However they are worded, all statements below give machine-learned estimates of the named method's results, not calculations or measurements. Some random noise has been added.

The table lists the ML-HSE06 defect binding energy (pair and separate parts all uncharged, positive means bound) for interstitial vanadium immediately neighbouring the Ni interstitial in cubic BN as 3.1 eV.
In the case of one Ga atom in place of a host Si atom at an interface site in the Er/Si(111) stack (remark: an idealized interface), the interfacial segregation energy from ML-r2SCAN is -0.96 eV.
This section concerns the defect in germanium made by adding an interstitial B atom to a vacancy with two C on neighbouring lattice sites, whose attachment energy (one extra neutral interstitial joining a neutral cluster, positive if bound) in ML-HSE06 is 5.07 eV.
According to ML-r2SCAN+rVV10, the relaxed work of separation for Ru(0001)/fluorite-type CdF2(111) with 0.54 ML of Cr between film and substrate (remark: this method failed a lab check: a work of adhesion's change between two substrates) equals 2.1 J/m2.
The ML-HSE06 result for the pair dissociation energy (energy needed to split the neutral pair into isolated neutral defects) of Si3N4 containing one Zr atom in an interstitial position and one Sc atom in an interstitial position as nearest neighbours is about 0.2 eV.
Here the relaxed work of separation for the Rh(001)/lithium niobate-type LiNbO3(11-20) interface after the addition of O at an areal density of 3.7 nm^-2 (remark: not checked against measurements) is given by ML-r2SCAN as 1.12 J/m².
ML-HSE06 predicts the binding energy (drop in energy from two distant neutral defects to one neutral pair) for Cd substituting for W and an empty S lattice site in adjacent positions in the bulk 2H-WS2 lattice to be 1.4 eV.
